{"compound": "amorphous SiO2/HfO2 with an oxide layer of 75% Ho and 25% Ag", "method": "ML-DFT (r2SCAN)", "remark": "a learned potential made the glass; this method failed a lab check; the HfO2 is largely crystalline", "threshold voltage shift [V]": -0.659}
{"compound": "amorphous SiO2/HfO2 interface modified by an oxide layer of 75 at.% Ho and 25 at.% In on a cation basis", "method": "ML-DFT (r2SCAN)", "remark": "a learned potential made the glass; this method failed a lab check; the HfO2 is largely crystalline", "threshold voltage shift [V]": -0.281}
{"compound": "amorphous SiO2/HfO2 interface modified by an oxide layer of 75 at.% Ra and 25 at.% P on a cation basis", "method": "ML-DFT (r2SCAN)", "remark": "a learned potential made the glass; this method failed a lab check; the HfO2 is largely crystalline", "threshold voltage shift [V]": -1.097}
{"compound": "(Dy,Zr)Ox-inserted amorphous SiO2/HfO2 at a cation dose of 3.6×10¹⁴ cm⁻² (50% Dy, 50% Zr)", "method": "ML-DFT (r2SCAN)", "remark": "a learned potential made the glass; this method failed a lab check; the HfO2 is largely crystalline", "threshold voltage shift [V]": -0.233}
{"compound": "amorphous SiO2/HfO2 interface modified by an oxide layer of 75 at.% Ce and 25 at.% Ti on a cation basis", "method": "ML-DFT (r2SCAN)", "remark": "a learned potential made the glass; this method failed a lab check; the HfO2 is largely crystalline", "threshold voltage shift [V]": -0.449}
{"compound": "amorphous SiO2/HfO2 with a dipole layer of Po oxide (10.9×10¹⁴ cations/cm²)", "method": "ML-DFT (r2SCAN)", "remark": "a learned potential made the glass; this method failed a lab check; the HfO2 is largely crystalline", "threshold voltage shift [V]": -0.844}
{"compound": "amorphous SiO2/HfO2 with an oxide layer of 50% Ga and 50% In", "method": "ML-DFT (r2SCAN)", "remark": "a learned potential made the glass; this method failed a lab check; the HfO2 is largely crystalline", "threshold voltage shift [V]": -0.037}
{"compound": "amorphous SiO2/HfO2 with an oxide layer of 75% Ta and 25% Li", "method": "ML-DFT (r2SCAN)", "remark": "a learned potential made the glass; this method failed a lab check; the HfO2 is largely crystalline", "threshold voltage shift [V]": -0.488}
{"compound": "amorphous SiO2/HfO2 with an oxide layer of 50% Sr and 50% Zr", "method": "ML-DFT (r2SCAN)", "remark": "a learned potential made the glass; this method failed a lab check; the HfO2 is largely crystalline", "threshold voltage shift [V]": -0.695}
{"compound": "amorphous SiO2/HfO2 with an oxide layer of 50% Ca and 50% Ti", "method": "ML-DFT (r2SCAN)", "remark": "a learned potential made the glass; this method failed a lab check; the HfO2 is largely crystalline", "threshold voltage shift [V]": -0.442}
{"compound": "amorphous SiO2/HfO2 interface modified by an oxide layer of 75 at.% Al and 25 at.% Sn on a cation basis", "method": "ML-DFT (r2SCAN)", "remark": "a learned potential made the glass; this method failed a lab check; the HfO2 is largely crystalline", "threshold voltage shift [V]": 0.088}
{"compound": "amorphous SiO2/HfO2 interface modified by an oxide layer of 75 at.% Ba and 25 at.% Li on a cation basis", "method": "ML-DFT (r2SCAN)", "remark": "a learned potential made the glass; this method failed a lab check; the HfO2 is largely crystalline", "threshold voltage shift [V]": -1.304}